Surrogate-model predictions

At the estimated HSE06 level, the 1NN complex of an extra Cu atom between lattice sites with the Be_Ga substitutional defect in zinc-blende GaSb shows a binding energy associated with Be_Ga(-1) + Cu_i(+1) → Be_Ga–Cu_i(0) of 0.36 eV.

According to estimated HSE06, the nearest-neighbour pair of the P-on-Zr substitution and the F-on-O substitution in monoclinic ZrO2 (space group P21/c) has a binding energy (attraction positive) for F_O(+1) + P_Zr(+1) → F_O–P_Zr(+2) of 0.26 eV.

According to ML-estimated HSE06, In on C's site next to N on C's site in 4H-SiC has an energy lowering upon pairing, In_C(-1) + N_C(+1) → In_C–N_C(0) of 0.82 eV.

At the estimated HSE06 level, a single K interstitial adjacent to a single Ti atom replacing In in InGaZnO4 (space group P2/m) (an ordered alloy) shows a E_B (neutral) of -0.23 eV.

At the ML-predicted HSE06 level, the In_Hf-O_i complex in monoclinic HfO2 shows a binding energy (positive if they attract) (In_Hf(-1) + O_i(-2) → In_Hf–O_i(-3)) of -0.25 eV.

According to ML-estimated HSE06, the nearest-neighbour configuration of the Mg_Si substitutional defect and an interstitial Be atom in α-quartz SiO2 has a binding energy associated with Mg_Si(-1) + Be_i(+2) → Mg_Si–Be_i(+1) of 3.82 eV.

According to surrogate r2SCAN, substitutional Cr on the N sublattice diffusing with a N vacancy in WC-type TaN has an activation energy for migration of 4.89 eV.

According to ML-estimated HSE06, the K-on-Mg substitution paired with one C atom in an interstitial position at nearest-neighbour distance in rock-salt MgO has a stabilization energy of the pair in K_Mg(-1) + C_i(0) → K_Mg–C_i(-1) of 0.53 eV.

According to ML-predicted HSE06, a single Sb atom replacing Zr with a vacancy on the Zr sublattice as its nearest neighbour in HfZrO4 (space group Pc) (an ordered alloy) has a binding energy in the neutral charge state of 3.17 eV.

At the ML-HSE06 level, the Be_La-Si_La pair in hexagonal La2O3 (remark: shallow levels aren't counted) shows a (+3/+2) level measured from the valence band maximum of 0.42 eV.

At the ML-predicted HSE06 level, the first-neighbour pair formed by the Nb_Al substitutional defect and S on the N sublattice in wurtzite AlN (remark: shallow levels aren't counted) shows a thermodynamic +2/+1 level above the valence band of 2.95 eV.

According to ML-estimated HSE06, a single B atom replacing Ge as a nearest neighbour of Re occupying one Ge site in zinc-blende SiGe (an ordered alloy) (remark: shallow levels aren't counted) has an energy of the +1/0 transition above the valence band top of 0.49 eV.

According to ML-estimated HSE06, a nearest-neighbor pair of substitutional Sn on the In sublattice and an As atom occupying an In site in zinc-blende InP (space group F-43m) has a binding energy of the complex formed via As_In(0) + Sn_In(+1) → As_In–Sn_In(+1) of 0.14 eV.

At the ML-predicted HSE06 level, Hf on Sn's site next to Si on Sn's site in rutile SnO2 (space group P42/mnm) shows a binding energy (positive if they attract) (Hf_Sn(0) + Si_Sn(+1) → Hf_Sn–Si_Sn(+1)) of 0.32 eV.

According to surrogate r2SCAN, Co in interstitial configuration in the 0 charge state in cubic BN has a kinetic barrier to long-range diffusion of 0.76 eV.

At the estimated HSE06 level, interstitial H next to interstitial O in cubic GaAs (remark: shallow levels aren't counted) shows a transition level for +1/-1 relative to the VBM of 1 eV.

According to surrogate HSE06, the Zr_Sn-F_i complex in litharge-type SnO has a stabilization energy of the pair in Zr_Sn(0) + F_i(0) → Zr_Sn–F_i(0) of 0.36 eV.

According to estimated HSE06, a complex of Ru on the Si site and S replacing a Si atom in Si-I has a binding energy with pair and constituents neutral of 1.67 eV.

According to ML-estimated HSE06, the nearest-neighbour pair of one Sr atom in place of a host La atom and one C atom in place of a host La atom in rhombohedral LaAlO3 (space group R-3c) has a binding energy (positive if they attract) (C_La(-1) + Sr_La(-1) → C_La–Sr_La(-2)) of 0.13 eV.

According to ML-r2SCAN, Ti(Zn) diffusing via V(Zn), q = -2 in ZnS (zinc-blende) has a hopping barrier for long-range diffusion of 1.49 eV.

At the ML-estimated r2SCAN level, migration of interstitial K in Cu2O (space group Pn-3m) (cuprite, charge +1) shows a migration barrier of 0.23 eV.

At the ML-HSE06 level, calcium substituting for indium next to a Lu_In substitution in bixbyite In2O3 (space group Ia-3) shows a binding energy (positive if they attract) (Ca_In(+1) + Lu_In(0) → Ca_In–Lu_In(+1)) of 0.17 eV.

At the surrogate HSE06 level, a complex of arsenic in place of one oxygen atom and gallium replacing an oxygen atom in β-Ga2O3 (remark: shallow levels aren't counted) shows a 0/-1 thermodynamic level (from VBM) of 3.69 eV.

According to ML-HSE06, a nearest-neighbor pair of a Ni atom at an interstitial site and a Br atom occupying an O site in anatase TiO2 (space group I41/amd) (remark: shallow levels aren't counted) has a transition level above valence band (+2/+1) of 3.11 eV.

According to ML-estimated HSE06, the Ga_Zn-Mo_Zn complex in wurtzite ZnO (remark: shallow levels aren't counted) has an energy of the +3/+2 transition above the valence band top of 1.43 eV.

According to ML-r2SCAN, the +1 state of the interstitial W atom in GeO2 (space group P42/mnm) (rutile) has a rate-limiting migration barrier of 1.35 eV.

According to ML-predicted HSE, a phosphorus-for-silicon substitution neighboring interstitial vanadium in sinoite (Si2N2O) has an E_b ((P_Si-vanadium_i)³⁺ formed from P_Si¹⁺ + vanadium_i²⁺, > 0 is attractive) of -1.17 eV.

According to estimated HSE06, interstitial nickel beside antimony on the carbon site in diamond (C) (remark: shallow levels aren't counted) has a (+1/0) level measured from the valence band maximum of 2.8 eV.

According to ML-predicted HSE06, the Fe interstitial in charge state +1 in ZnSe (zinc-blende) has a long-range migration barrier of 0.47 eV.

According to ML-estimated HSE06, Na substituting for Ga in the first coordination shell of an interstitial F atom in zinc-blende GaP (space group F-43m) has a binding energy (positive if they attract) (between neutral defects) of 1.61 eV.

At the estimated HSE06 level, Zr substituting for W adjacent to a single Fe atom replacing W in bulk 2H-WSe2 shows a reaction energy gain for Fe_W(0) + Zr_W(0) → Fe_W–Zr_W(0) of 0.22 eV.

At the ML-HSE06 level, the Li-on-Mo substitution in the first coordination shell of one Cr atom in an interstitial position in bulk 2H-MoS2 (remark: shallow levels aren't counted) shows a ε(0/-1) − E_V of 0.53 eV.